These calculated values have been blurred a little, so none is exact.

Based on approximate r²SCAN+rVV10, the unrelaxed work of separation for SnSe2 monolayer supported on Al(110) (remark: the sheet didn't stay whole) is estimated at 6.43 J/m².
In the approximate r²SCAN+rVV10 description of monolayer MoS2 on Au(111), the unrelaxed work of separation is 0.4 J/m².
Going by approximate r²SCAN+rVV10, the unrelaxed work of separation for Bi2Se3 monolayer supported on Pt(110) (remark: the sheet didn't stay whole) should be about 1.92 J/m².
For the unrelaxed work of separation of Hf3Ni deposited on a-SiO2 (remark: a learned potential made the glass), approximate r²SCAN yields about 3.71 J/m².
With the approximate r²SCAN+rVV10 functional, the unrelaxed work of separation for h-BN monolayer supported on W(100) works out to 1.77 J/m².
For crystalline WZrN2 deposited on a-HfO2, with 4.5 interfacial O atoms per nm² (remark: a learned potential made the glass), the unrelaxed work of separation at the approximate r²SCAN level of theory is about 4.23 J/m².
Evaluating the unrelaxed work of separation for Bi2Te3 monolayer supported on Ga(010) with approximate r²SCAN+rVV10 gives 0.6 J/m².
In this work, the unrelaxed work of separation for crystalline Zr3MoN4 deposited on a-HfO2, with 2 interfacial O atoms per nm² (remark: a learned potential made the glass) at the approximate r²SCAN level is about 3.75 J/m².
The approximate r²SCAN+rVV10 number for the unrelaxed work of separation of PtSe2 monolayer supported on Bi(01-12) is about 0.08 J/m².
